Estimates for ideal, clean interfaces

With surrogate r²SCAN+rVV10, we obtain for Pnma TiSi(110) on Pm-3m VTc(110) a work of separation (WoS) of 4.39 J m⁻².
Calculations on Be(0001) on Ni2Si(101) (Co2Si structure) with surrogate r²SCAN+rVV10 (remark: this method has passed no lab check, and failed one on pairs that react) yield an interfacial cleavage energy of 3.38 J m⁻².